# Output of a DFT surrogate for real and hypothetical materials (not first-principles results)

Calculations on AuSn on AlGaSb2(110) with ML-r2SCAN yield a specific interfacial energy of 0.44 J m-2.
With ML-r2SCAN, we obtain for Ru2Si on InGaP2(001) a specific interfacial energy of 0.64 J m-2.